Surrogate-model predictions

{"compound": "cubic LaMg(110) on a hexagonal TaB2(10-11) substrate", "method": "estimated r²SCAN+rVV10", "work of separation per unit area [J/m2]": 2.63}
{"compound": "cubic LaSn3(100) on a tetragonal HgCdTe2(001) [zincblende (100)] substrate", "method": "estimated r²SCAN+rVV10", "remark": "this method failed a lab check: work of separation", "work of separation per unit area [J/m2]": 1.28}
{"compound": "Pnma SrRuO3(010) on P63/mmc Cd(0001)", "method": "estimated r²SCAN+rVV10", "work of separation per unit area [J/m2]": 1.57}
{"compound": "hexagonal YB2(10-10) on a hexagonal GaN(0001)A substrate", "method": "estimated r²SCAN+rVV10", "remark": "this method failed a lab check: work of separation", "work of separation per unit area [J/m2]": 4.07}
{"compound": "hexagonal Ni3N(11-21) on a hexagonal NbSi2(0001) substrate", "method": "estimated r²SCAN+rVV10", "work of separation per unit area [J/m2]": 4.21}
{"compound": "orthorhombic Cu3Sn(100) on a monoclinic NbSb2(20-1) substrate", "method": "estimated r²SCAN+rVV10", "work of separation per unit area [J/m2]": 1.64}
{"compound": "hexagonal WC(10-10) on a tetragonal TiAlN2(001) [rock salt (100)] substrate", "method": "estimated r²SCAN+rVV10", "work of separation per unit area [J/m2]": 4.31}
{"compound": "cubic NiMnSb(110) on a cubic ZnTe(110) substrate", "method": "estimated r²SCAN+rVV10", "remark": "this method failed a lab check: work of separation", "work of separation per unit area [J/m2]": 1.45}
{"compound": "tetragonal CuInS2(110) on a cubic ScF3(110) substrate", "method": "estimated r²SCAN+rVV10", "work of separation per unit area [J/m2]": 0.94}
{"compound": "hexagonal HfB2(11-20) on an orthorhombic ScAlO3(001) substrate", "method": "estimated r²SCAN+rVV10", "remark": "this method failed a lab check: work of separation", "work of separation per unit area [J/m2]": 2.91}
{"compound": "orthorhombic Ag3Sn(001) on an orthorhombic RuAs2(101) substrate", "method": "estimated r²SCAN+rVV10", "remark": "this method failed a lab check: work of separation", "work of separation per unit area [J/m2]": 1.78}
{"compound": "R-3m LiPb(01-12) on P-6m2 TaN(10-10)", "method": "estimated r²SCAN+rVV10", "work of separation per unit area [J/m2]": 1.19}
{"compound": "cubic SmRh(110) on a rhombohedral Pd20Te7(11-20) substrate", "method": "estimated r²SCAN+rVV10", "work of separation per unit area [J/m2]": 2.65}
{"compound": "tetragonal TiAl3(001) on a cubic Na2Se(110) substrate", "method": "estimated r²SCAN+rVV10", "remark": "this method failed a lab check: work of separation", "work of separation per unit area [J/m2]": 0.84}
{"compound": "tetragonal Zr5Te4(100) on a cubic SrN2O6(110) substrate", "method": "estimated r²SCAN+rVV10", "remark": "this method failed a lab check: work of separation", "work of separation per unit area [J/m2]": 0.7}
{"compound": "Ir(111)/IrO2(110) interface", "method": "estimated r²SCAN+rVV10", "remark": "this method has passed no lab check, and failed one on pairs that react", "interface separation energy [J/m2]": 2.35}